Surrogate-model predictions

{"formula": "Ge", "sg": "Fd-3m", "case": "Co migration by the interstitial mechanism, diamond-cubic, charge +2", "xc": "ML-DFT-r2SCAN", "migration barrier [eV]": 0.39}
{"formula": "zinc blende GaP", "case": "phosphorus-vacancy-assisted migration of phosphorus-site nitrogen, q = +1", "xc": "ML-estimated DFT-r2SCAN", "migration barrier [eV]": 2.71}
{"formula": "β-Ga2O3", "case": "interstitial phosphorus diffusion, q = +1", "xc": "ML-DFT-r2SCAN", "migration barrier [eV]": 1.05}
{"formula": "tetragonal ZrO2", "case": "interstitial aluminum diffusion, q = +3", "xc": "ML-predicted DFT-r2SCAN", "migration barrier [eV]": 2.11}
{"formula": "orthorhombic NiSi", "case": "silicon-vacancy-assisted migration of silicon-site nitrogen", "xc": "estimated DFT-r2SCAN", "migration barrier [eV]": 1.68}
{"formula": "HfO2", "sg": "P21/c", "case": "Se migration by the vacancy mechanism, monoclinic, on O's site, paired with a vacancy of O, charge +2", "xc": "ML-estimated DFT-r2SCAN", "migration barrier [eV]": 2.73}
{"formula": "ZnTe", "sg": "F-43m", "case": "Zr migration by the interstitial mechanism, zinc-blende, charge +2", "xc": "estimated DFT-r2SCAN", "migration barrier [eV]": 1.5}
{"formula": "4H-SiC", "case": "silicon-vacancy-assisted migration of silicon-site tungsten, q = -1", "xc": "surrogate DFT-r2SCAN", "migration barrier [eV]": 4.01}
{"formula": "fluorite-type CaF2", "case": "interstitial gold diffusion, q = +2", "xc": "estimated DFT-r2SCAN", "migration barrier [eV]": 1.95}
{"formula": "diamond-cubic Si", "case": "interstitial nitrogen diffusion, q = 0", "xc": "surrogate DFT-r2SCAN", "migration barrier [eV]": 0.99}
{"formula": "α-quartz GeO2", "case": "interstitial chromium diffusion, q = 0", "xc": "ML-estimated DFT-r2SCAN", "migration barrier [eV]": 0.99}
{"formula": "zinc blende BAs", "case": "interstitial niobium diffusion, q = 0", "xc": "estimated DFT-r2SCAN", "migration barrier [eV]": 2.68}
{"formula": "θ-Al2O3", "case": "oxygen-vacancy-assisted migration of oxygen-site tellurium, q = 0", "xc": "estimated DFT-r2SCAN", "migration barrier [eV]": 4.18}
{"formula": "ordered crystalline InGaZnO4", "case": "interstitial sulfur diffusion, q = -2", "xc": "estimated DFT-r2SCAN", "migration barrier [eV]": 1.13}
{"formula": "rutile TiO2", "case": "oxygen-vacancy-assisted migration of oxygen-site fluorine, q = +1", "xc": "ML-DFT-r2SCAN", "migration barrier [eV]": 1.84}
{"formula": "ZnSe", "sg": "F-43m", "case": "I migration by the vacancy mechanism, zinc-blende, on Se's site, paired with a vacancy of Se, charge +1", "xc": "estimated DFT-r2SCAN", "migration barrier [eV]": 2.34}
{"formula": "zinc blende CdTe", "case": "interstitial tin diffusion, q = 0", "xc": "estimated DFT-HSE06", "migration barrier [eV]": 0.63}
{"formula": "wurtzite AlN", "case": "interstitial sulfur diffusion, q = +2", "xc": "surrogate DFT-HSE06", "migration barrier [eV]": 1.71}
{"formula": "Ru", "sg": "P63/mmc", "case": "Na migration by the vacancy mechanism, hcp, on Ru's site, paired with a vacancy of Ru", "xc": "surrogate DFT-r2SCAN", "migration barrier [eV]": 2.33}
{"formula": "C", "sg": "Fd-3m", "case": "As migration by the interstitial mechanism, diamond-cubic, charge 0", "xc": "ML-predicted DFT-r2SCAN", "migration barrier [eV]": 3.77}
{"formula": "garnet Y3Al5O12", "case": "interstitial lanthanum diffusion, q = +3", "xc": "surrogate DFT-r2SCAN", "migration barrier [eV]": 1.53}
{"formula": "rock salt TiC", "case": "carbon-vacancy-assisted migration of carbon-site indium", "xc": "ML-DFT-r2SCAN", "migration barrier [eV]": 5.75}
{"formula": "bixbyite Y2O3", "case": "interstitial chlorine diffusion, q = +1", "xc": "ML-predicted DFT-HSE06", "migration barrier [eV]": 1.73}
{"formula": "bulk 2H-WSe2", "case": "interstitial tantalum diffusion, q = 0", "xc": "ML-DFT-r2SCAN", "migration barrier [eV]": 1.56}